* Sc5BeAs4 (I4/m): ML-r2SCAN+rVV10 elastic shear modulus 57 GPa